Learned estimates of DFT results for known or invented materials (not simulated directly)

When the interface of Si1−xGex (x = 0.40625) with Si1−xGex (x = 0.21875) on Si0.75Ge0.25(110) is calculated with ML-HSE06 with spin–orbit coupling (remark: this method failed a lab check), the hole barrier from the first layer into the second is 0.2 eV.
When Hf5C2 in C2/c, monoclinic is calculated with ML-r2SCAN, from the Fermi surface, the mean plasma frequency is 2.3 eV.